Predictions of a model fitted to DFT for known or invented materials (not simulated directly).

Crystal  Symmetry  System  Method  Remark  Defect formation energy at the valence band maximum (q = +2) [eV]
ordered Ge$_{0.75}$Si$_{0.25}$O$_2$  No. 154  interstitial O (O$_\text{i}$), at the allowed chemical potentials that minimize its formation energy  ML-r2SCAN with HSE06 band edges  further charges may be stable  1.12